Neural-network predictions for materials that may not exist (not simulated directly)

ML-r²SCAN+rVV10 predicts that a neutral Pb vacancy in Ca3Pb (Pm-3m) (Pb-rich) has a ΔE_f of 3.4 eV.
ML-r²SCAN+rVV10 gives a neutral vacancy on the Mn sublattice in AsMnS3 (#12) (Mn-rich conditions) a ΔE_f of 3.4 eV.
ML-r²SCAN predicts that a neutral vacancy on the N sublattice in Pr4EuN5 (praseodymium europium nitride) (#166) (N-rich conditions) has a ΔE_f of 1.1 eV.
ML-r²SCAN predicts that a neutral vacancy on the Ga sublattice in ZrTi3Ga2C2 (zirconium titanium gallium carbide) (#156) (Ga-rich conditions) has a ΔE_f of 2.6 eV.
ML-r²SCAN gives a neutral vacancy on the Ni sublattice in intermetallic CrFe2Ni (#119) (Ni-rich conditions) a ΔE_f of 2.2 eV.
ML-r²SCAN predicts that a neutral vacancy on the S sublattice in LiScHf2S6 (lithium scandium hafnium sulfide) (#162) (S-rich conditions) has a ΔE_f of 4.2 eV.
ML-r²SCAN gives a neutral O vacancy in LaW2SbO9 (C2/c) (O-rich) a ΔE_f of 4.7 eV.
ML-r²SCAN+rVV10 gives a neutral vacancy on the S sublattice in Na4SSe (#123) (S-rich conditions) a ΔE_f of 4.8 eV.
ML-r²SCAN+rVV10 predicts that a neutral Te vacancy in CaAl2Si2Te3S4 (I4/mcm) (Te-rich) has a ΔE_f of 2.2 eV.
ML-r²SCAN predicts that a neutral vacancy on the vanadium sublattice in intermetallic VNi2Ir (#119) (V-rich conditions) has a ΔE_f of 3.1 eV.
ML-r²SCAN gives a neutral vacancy on the Nb sublattice in Ca8Cu3Nb6Pd11Sr2 (#1) (Nb-rich conditions) a ΔE_f of 1.1 eV.
ML-r²SCAN gives a neutral O vacancy in Y4Sb2O (I4/mmm) (O-rich) a ΔE_f of 5.8 eV.
ML-r²SCAN predicts that a neutral vacancy on the Se sublattice in O6Se3Zn (#43) (Se-rich conditions) has a ΔE_f of 2.8 eV.
ML-r²SCAN+rVV10 predicts that a neutral vacancy on the S sublattice in GeLiSSe (#4) (S-rich conditions) has a ΔE_f of 1.8 eV.
ML-r²SCAN gives a neutral vacancy on the S sublattice in SrCuPuS3 (strontium copper plutonium sulfide) (#63) (S-rich conditions) a ΔE_f of 3.9 eV.
ML-r²SCAN+rVV10 gives a neutral Ge vacancy in Ag2BeGeTe4 (I-4) (Ge-rich) a ΔE_f of 2.0 eV.